Estimates, from a fitted model

# ML-estimated Debye temperature [K]; ML-estimated formation enthalpy per atom [eV per atom]; ML-estimated melting temperature T_m [kelvin]; ML-estimated Hill shear modulus [GPa]
Mn2Os2O7 | 442, -1.49, 1612, 75
Dy$_6$FeB$_2$ [P$\bar{6}$2m] | 236, -0.26, 1316, 34.2
KZnBi [P4/nmm] | 166, -0.36, 924, 14.0
SCoN | 627, -0.18, 1322, 136
HoSi2Ir3 | 352, -0.97, 2349, 108
Nb0.9Hf0.1 | 243, -0.04, 2483, 33.7
Mg$_3$Yb | 277, -0.10, 949, 22.1
Be$_{12}$Co | 1038, -0.09, 1700, 123
KNi$_2$As$_2$ | 213, -0.43, 1161, 19.3
LaGa$_3$Ge | 275, -0.55, 1078, 33.1
Eu$_{0.5}$Gd$_{0.5}$Pb$_3$ | 132, -0.48, 1085, 18.0
YCu$_9$Si$_4$ | 403, -0.26, 1368, 65
CaCu4Pd | 325, -0.25, 1272, 43.3
PrInPt | 202, -0.98, 1764, 33.9
Lu$_{0.7}$Co$_{0.3}$Ni$_{0.68}$Si$_{3.13}$ | 483, -0.50, 1477, 80
TbSi3Pt | 361, -0.81, 1722, 70
O$_4$Pr | 322, -1.99, 1081, 30.6
Nd$_{0.5}$Ho$_{0.5}$ | 167, -0.07, 1381, 19.7
Ce$_3$TiBi$_5$ | 164, -0.85, 1441, 26.9
Cd$_3$Te$_6$Ge$_2$ [P$\bar{3}$1c] | 153, -0.30, 875, 13.7
YB2Al3 | 593, -0.43, 1724, 75
Cs$_2$ZrNbO$_8$ | 260, -2.23, 1304, 21.0
WRh$_2$ | 423, -0.24, 2266, 157
YbNi$_2$Pb [Fm$\bar{3}$m] | 187, -0.33, 1372, 31.5
S$_{13}$Ce | 191, -0.40, 540, 7.5
HoCu0.26Cd0.14O2 [Pbcm, orthorhombic] | 384, -3.14, 2003, 63
Y2Al6Si4Au | 391, -0.48, 1302, 43.2
Cr$_3$ZnN | 549, -0.27, 1539, 117
Mn2RbSi2 | 301, -0.17, 1215, 29.3
ZrNiGa | 387, -0.70, 1535, 78
Ni0.85V1.9Nb0.1Se4 | 272, -0.77, 1322, 38.4
TiOs$_2$ | 357, -0.28, 2571, 118